Estimates from a network trained on simulations.

crystal	space group	theory	result
orthorhombic Co15Ni2Sn	Fdd2, No. 43	ML-r²SCAN	resistivity × MFP, worst axis 13 ×10⁻¹⁶ Ω m²
cubic Ni21Ir2Si6	Fm-3m, No. 225	ML-r²SCAN	ρ_calc 10 g/cm³